Estimated by a model fitted to DFT

Si in place of one Al atom paired with a Si atom occupying an Al site in theta-Al2O3 in C2/m was studied in ML-HSE06, where its binding energy for Si_Al(-1) + Si_Al(+1) → Si_Al–Si_Al(0) equals 0.94 eV.

A titanium atom occupying a hafnium site beside phosphorus in place of one hafnium atom in m-HfO2 was studied in ML-estimated HSE06, where its binding energy at E_F = mid-gap equals 0.37 eV.

Within ML-estimated HSE, vanadium at an interstitial site adjacent to a lithium-on-aluminum substitution in wurtzite AlN in P63mc is found to have an Eb for Li_Al^{-} + vanadium_i^{3+} -> (Li_Al-vanadium_i)^{2+} (positive means attraction) of 3.4 eV.

Within surrogate HSE06, a nearest-neighbor pair of an O interstitial and W in place of one Ga atom in zinc-blende GaAs is found to have a binding energy associated with W_Ga(+2) + O_i(0) → W_Ga–O_i(+2) of 0.16 eV.

Within ML-HSE06, Be on the Zn site next to P on the Te site in zinc-blende ZnTe is found to have a charge-conserving binding energy for Be_Zn(0) + P_Te(-1) → Be_Zn–P_Te(-1) of 0.05 eV.

Within surrogate HSE06, a nearest-neighbor pair of sulfur at an oxygen site and sodium at a hafnium site in HfZrO4 in Pc (an ordered alloy) is found to have a binding energy evaluated at the host's own trapped hole's level of 2.96 eV.

Within estimated HSE06, the first-neighbour pair formed by interstitial Mn and the As vacancy in CuAu-type InGaAs2 (an ordered alloy) is found to have a complex binding energy, v_As(+1) + Mn_i(0) + e⁻ → v_As–Mn_i(0) of 0.93 eV.

Within ML-HSE06, the nearest-neighbour configuration of an interstitial Li atom and La occupying one Ga site in zinc-blende GaSb in F-43m is found to have a Fermi-level-dependent binding energy at the valence band's top of 0.15 eV.

The nearest-neighbour pair of Zn at a site normally held by Ga and Hf on the Ga sublattice in cubic GaP was studied in estimated HSE06, where its binding energy, neutral complex from neutral partners equals 2.62 eV.

Within ML-predicted HSE06, Li in place of one Mo atom beside Be substituting for Mo in bulk 2H-MoS2 is found to have a binding energy (attraction positive) for Be_Mo(-1) + Li_Mo(-1) → Be_Mo–Li_Mo(-2) of 1.02 eV.

Within ML-HSE06, interstitial N next to interstitial Na in diamond cubic Si in Fd-3m is found to have a binding energy for N_i(0) + Na_i(+1) → N_i–Na_i(+1) of 0.6 eV.

Li substituting for Si in the first coordination shell of Al at a site normally held by Si in beta-Si3N4 in P63/m was studied in ML-estimated HSE06, where its pair binding energy for a Fermi level at the conduction band's bottom equals -1.86 eV.

C substituting for Si and an extra Na atom between lattice sites on neighbouring sites in SiGe, ordered as zinc blende (the real alloy is random) was studied in ML-HSE06, where its binding energy, neutral complex from neutral partners equals -0.04 eV.

Cu at a C site next to substitutional Mg on the C sublattice in diamond was studied in ML-predicted HSE06, where its binding energy (positive if they attract) (between neutral defects) equals 6.77 eV.

Al on Ti's site next to Zr on Ti's site in tetragonal SrTiO3 was studied in ML-predicted HSE06, where its binding energy (positive if they attract) (Al_Ti(+1) + Zr_Ti(0) → Al_Ti–Zr_Ti(+1)) equals 0.05 eV.

An interstitial Be atom and Al substituting for Si on neighbouring sites in 4H-SiC was studied in ML-estimated HSE06, where its binding energy (positive if they attract) (between neutral defects) equals 2.38 eV.